PbBi2F8 (space group C2/m, #12), bismuth interstitial | ML-DD-RSH-CAM (remark: further charges may be stable) | ε(+1/0) − E_v: 5.38 eV
La2Pd2O5 (space group P42/m, #84), manganese substituting for palladium, under the most favorable growth conditions for the defect | ML-r2SCAN with HSE06 band edges (remark: further charges may be stable) | defect formation enthalpy with the Fermi energy at midgap: 0.98 eV
Li8CuRu2AuCa4 (space group I-42m) | ML-DFT (r2SCAN) | shear elastic modulus: 15.2 GPa
V2C (space group P-3m1, #164), neutral vacancy on the vanadium sublattice, in the vanadium-rich limit | ML-DFT (r2SCAN) | formation enthalpy: 4.87 eV
Pt3TiO8 (space group R-3m, #166), (0001) slab | ML-DFT (r2SCAN) | ionization potential (IP): 7.26 eV
Mg4MnTe4O (space group I-4, #82) | ML-r2SCAN+rVV10 and HSE06 | electronic dielectric constant: 5.25
a-HfO2 with a Mo3Be overlayer | ML-DFT (r2SCAN) (remark: a learned potential made the glass; this method failed a lab check) | effective work function of the metal on the dielectric: 3.84 eV
Ca2LaSe3 (space group Immm, #71), (0 1 0) slab | ML-RPBE | E_ads(H) from RPBE: 0.36 eV
B72H26N2 glass (density 2.274 g/cm³) | ML-r2SCAN+rVV10 (remark: a learned potential made the glass) | formation energy E_f: 0.15 eV/atom
CdCuScF7 (space group C2/c, #15) | ML-DFT (r2SCAN) (remark: without LO-TO splitting) | highest-frequency Γ mode without LO–TO splitting: 567 cm^-1
In8SiO14 (space group Pmc21, #26) | ML-DFT (r2SCAN) | shear elastic modulus: 43.7 GPa
Ti5OsC6 (space group C2/m, #12), (2 0 1) slab | ML-DFT (r2SCAN) | work function φ: 4.20 eV